C2H8ClO3Sb (P212121) was studied in ML-r2SCAN+rVV10, where its energy separation between the two highest valence bands equals 0.00 eV.